Approximate values from a learned model for possibly hypothetical materials (not simulated directly):

With ML-HSE06, we obtain for orthorhombic B2NiV in Pnma, #62 an estimated band gap Eg of 0.0 eV.
Calculations on amorphous S37Mg31Sr24Ti8 oxynitride with 28% N with an ML model of a learned potential yield a mass density ρm of 3.6 g/cm^3.
With ML-r2SCAN, we obtain for monoclinic Mg8Ni3PdSiZn3 in C2, #5 a formation energy per atom of -0.2 eV per atom.
With ML-r2SCAN+rVV10, we obtain for bilayer TiRhTe4 (remark: this method failed a lab check) a separation energy per unit area of 0.41 J/m2.
With ML-PBEsol, we obtain for monoclinic Bi3C17Co2Pd15 in C2, #5 a room-temperature resistivity of 44 micro-ohm cm.
Calculations on cubic CoSbSe in P213, #198 with ML-r2SCAN and r2SCAN+rVV10 yield a total (electronic + ionic) dielectric constant of 28.
Calculations on amorphous La32Zr27Y24Sr17 oxide with ML-r2SCAN+rVV10 (remark: a learned potential made the glass) yield a Young's modulus of 91 GPa.
With ML-r2SCAN+rVV10, we obtain for amorphous Hf61Ba17Pd13Si9 oxide (remark: a learned potential made the glass) an E_form of -3.3 eV per atom.
Calculations on orthorhombic Ba3Ga3Rh2 in Pnma, #62 with ML-PBEsol yield a room-temperature resistivity of 154 micro-ohm cm.
With ML-r2SCAN+rVV10, we obtain for orthorhombic AsH28C33N11 in P21212, #18 a formation energy per atom of 0.1 eV per atom.
Calculations on cubic NdO7Ta2 in Pa-3, #205 with ML-r2SCAN yield a formation energy per atom of -3.0 eV per atom.
With ML-r2SCAN+rVV10, we obtain for HfS2(0001) on top of Sc2O2S(0001) (remark: this method failed a lab check) a work of separation per unit area of 0.3 J/m2.
Calculations on La2O2Se(01-11) on top of cubic C(100) with ML-r2SCAN+rVV10 with HSE06 band edges yield a valence band discontinuity ΔEv (positive if higher in La2O2Se) of -0.5 eV.
Calculations on the GaSb/Ga0.75In0.25Sb heterojunction grown on In0.5Al0.5Sb(110) with ML-HSE06 + spin-orbit coupling (remark: this method failed a lab check) yield a conduction band discontinuity ΔEc (positive if higher in In0.25Ga0.75Sb) of 0.0 eV.
With an ML model of a learned potential, we obtain for amorphous Mg53Al43Si4 oxide a mass density ρm of 2.9 g/cm^3.
With ML-r2SCAN+D4, we obtain for rhombohedral titanium(IV) oxide(20-25) surface in R-3m, #166 an ionization energy of 7.8 eV.
With ML-r2SCAN, we obtain for Ni3Co/HfSiO4 (remark: a learned potential made the glass) an unrelaxed work of separation of 1.1 J/m2.
Calculations on monoclinic Ca6Pd5 in C2/m, #12 with ML-r2SCAN+D4, from the Fermi surface yield a directionally averaged Drude plasma energy of 3.1 eV.
With ML-r2SCAN+rVV10, we obtain for amorphous Si45Al39B10Ti6 oxide (remark: a learned potential made the glass) an E_form of -3.0 eV per atom.
Calculations on monoclinic C5Nb2Ta4(10-1) surface in C2/m, #12 with ML-RPBE yield a RPBE ΔE_ads(*H) of -0.3 eV.
Calculations on the (001) surface of ScAlO3 in C2/m (from the bulk band edges) with ML-r2SCAN yield an ionization energy of 7.4 eV.
With ML-HSE06, we obtain for amorphous Si0.52Sr0.48O1.163N0.238 (remark: a learned potential made the glass) an estimated band gap (tail states included) of 4.2 eV.
With ML-r2SCAN+rVV10 with HSE06 band edges, we obtain for monolayer HfSe2 on NiAl(110) (remark: this method failed a lab check) an electron Schottky barrier of 0.2 eV.
Calculations on largely disordered Al3Ir/HfO2, with 4.5 interfacial O atoms per nm² with ML-r2SCAN (remark: a learned potential made the glass; this method failed a lab check) yield a Φm,eff of 3.5 eV.